compound, symmetry, system, functional, remark, result
Ho3Zn4Ge4, Immm, (114) surface, ML-r2SCAN meta-GGA, -, surface energy 0.95 J/m²
"a-SiO2/(Nd,P)Ox/a-HfO2 (Nd:P = 75:25 in the interlayer)", -, -, ML-r2SCAN meta-GGA, a learned potential made the glass; this method failed a lab check; the HfO2 is largely crystalline, threshold shift -0.491 V
CaZn7Ni8O16, R-3m, (0001) facet, ML-r2SCAN meta-GGA, -, ionization energy 3.50 eV
RhInMg, P42/mmc, -, ML-HSE06 hybrid DFT, -, predicted band gap 0.00 eV
K2Zr2OsSe4Br10, Pnnm, -, ML-r2SCAN meta-GGA, -, predicted band gap 1.55 eV
Ag3Ge6Te, P-4, -, ML-r2SCAN meta-GGA, -, formation energy 0.12 eV per atom
SrWO4, I41/a, (101) surface, ML-r2SCAN meta-GGA, -, surface energy 0.68 J/m²
"largely disordered MoSr on an a-HfSiO4 substrate, with 4.5 O/nm² at the interface", -, -, ML-r2SCAN meta-GGA, a learned potential made the glass; this method failed a lab check, effective work function 3.62 eV
Na3LiB2At2H8, P1, -, ML-HSE06 hybrid DFT, -, predicted band gap 5.16 eV
Ba4Al5Cr5BiO24, R3m, -, ML-HSE06 hybrid DFT, -, predicted band gap 2.02 eV
Nb3V2P3C, C2, (001) surface, ML-r2SCAN meta-GGA, -, work function 3.90 eV
interface between a-B0.7In0.3O1.5 and GaN, -, -, ML-r2SCAN with hybrid band edges, a learned potential made the glass; this method failed a lab check, electron barrier 1.17 eV
RbPO3, Pbcm, "(120) facet, from the bulk band edges", ML-HSE06 hybrid DFT, -, ionization energy 7.89 eV
Hf, P63/mmc, Ag in dilute solid solution, ML-r2SCAN meta-GGA, -, heat of solution from its element 0.45 eV
BaCuH5, Immm, -, ML-r2SCAN meta-GGA, -, static dielectric constant 12.4
amorphous SiO2/HfO2 with an oxide layer of 75% Po and 25% Mg, -, -, ML-r2SCAN meta-GGA, a learned potential made the glass; this method failed a lab check; the HfO2 is largely crystalline, threshold shift -0.782 V